# Predictions of a model fitted to DFT for possibly hypothetical materials (not simulated directly)

Within ML-r2SCAN+rVV10, the (010) surface of CaMnSiS4 in C2/c is found to have an ionization energy of 5.48 eV.
Within ML-DFT-r2SCAN, the (100) surface of RhF3 in Fd-3m is found to have an ionization energy of 7.38 eV.
Within ML-r2SCAN+D4, the (0001) surface of YCuS2 in P3m1 is found to have an ionization energy of 5.30 eV.
monoclinic CuF4O4P3Sr (100) in P21 was studied in ML-DFT-r2SCAN, where its ionization energy equals 5.33 eV.
anti-PbCl2-type Cs2Se (011) was studied in ML-r2SCAN+rVV10, where its ionization energy equals 2.63 eV.
triclinic Ca2O8Pt3 (112) in P-1 was studied in ML-DFT-r2SCAN, where its ionization energy equals 5.34 eV.
The (0001) surface of SrPa2O6 in P-31m was studied in ML-r2SCAN+rVV10, where its ionization energy equals 5.06 eV.
Within ML-DFT-r2SCAN, tetragonal Al2BaGa2S8Sr (100) in P4/nbm is found to have an ionization energy of 6.59 eV.
Within ML-DFT-r2SCAN, orthorhombic BaGeHgS4 (110) in Ama2 is found to have an ionization energy of 6.20 eV.
orthorhombic AsCsO3 (001) in Pnma was studied in ML-DFT-r2SCAN, where its ionization energy equals 6.25 eV.
rhombohedral BeO3Si (10-14) in R32 was studied in ML-r2SCAN+rVV10, where its ionization energy equals 7.63 eV.
The (111) surface of RaGdF5 in C2/c was studied in ML-DFT-r2SCAN, where its ionization energy equals 7.91 eV.
Within ML-DFT-r2SCAN, trigonal LiLuMgN2 (01-12) in P3m1 is found to have an ionization energy of 3.37 eV.
rhombohedral GaInS4Y2 (0001) in R-3m was studied in ML-r2SCAN+rVV10, where its ionization energy equals 5.08 eV.
The (101) surface of MgS2 in Pnnm was studied in ML-DFT-r2SCAN, where its ionization energy equals 5.76 eV.
Within ML-DFT-r2SCAN, tetragonal As2CsTa (110) in I-42d is found to have an ionization energy of 3.82 eV.
tetragonal Bi2C2O7 (100) in P42/m was studied in ML-r2SCAN+rVV10, where its ionization energy equals 6.82 eV.
Within ML-r2SCAN+rVV10, monoclinic BiCl3In2O3 (010) in P2/c is found to have an ionization energy of 7.79 eV.
tetragonal Al2BiP (110) in I-42d was studied in ML-DFT-r2SCAN, where its ionization energy equals 5.13 eV.
monoclinic O8ScTlU2 (110) in C2/c was studied in ML-DFT-r2SCAN, where its ionization energy equals 6.47 eV.
trigonal BaP2Zn2 (10-11) in P-3m1 was studied in ML-DFT-r2SCAN, where its ionization energy equals 3.48 eV.
Within ML-DFT-r2SCAN, tetragonal Cr2CuO4 (110) in I41/amd is found to have an ionization energy of 4.95 eV.
Within ML-r2SCAN+rVV10, monoclinic C10H12N8S2Zn (111) in C2/c is found to have an ionization energy of 6.06 eV.
Within ML-DFT-r2SCAN, orthorhombic Ge3O8Si (112) in Immm is found to have an ionization energy of 8.12 eV.